At the ML-r2SCAN+rVV10 level, amorphous Si83Zr9Ca4B4 oxide (remark: a learned potential made the glass) shows a mean coordination of the cations of 4.1.
According to ML-r²SCAN, Y₃NiZn₂ (Cmmm, No. 65) has a rms Fermi velocity of 4.1 ×10⁵ m/s.
At the ML-r2SCAN+rVV10 level, Cs₂Mn₂GeSe₆ (C2/m, No. 12) shows a distance to the next valence band of its spin of 0.07 eV.
At the ML-r²SCAN level, Rh2Pd8Al (C2/m) shows a volume of 15 Å³ per atom.
According to ML-r²SCAN, La2Mg4CrAg (Amm2) has a daylight through a 10 nm film of 25 %.
According to ML-r²SCAN, YCu3AgBe (R3m) has a colour CIELAB (L*) of 83.
According to ML-r²SCAN, SrCo₂Sb₂Rh (I4₁/amd, No. 141) has a lead of parallel spins over the best other order of -9 meV per magnetic atom.
At the ML-r²SCAN level, ScHf₅N₄ (C2/m, No. 12) shows a lowest plasmon of 17 eV.
At the ML-HSE level, Al_Mg in olivine-type Al₂MgS₄ (remark: further charges may be stable) shows a transition level below conduction band (0/-1) of 0.5 eV.
At the ML-r²SCAN level, Fe₄InAl₃ (Pmmm, No. 47) shows a daylight through a 10 nm film of 26 %.
According to ML-r²SCAN, HoWAs4 (Pm) has a vibrational free energy (298 K) of -24 meV/atom.
At the ML-r²SCAN level, SrHAu (P4/nmm, No. 129) shows a sunlight absorbed by an opaque piece of 55 %.